compound & space group & method & energy of formation [eV per atom] \\
\hline
Na3Co2Ge3O12 & Ia-3d & ML-DFT-HSE06 & -1.44 \\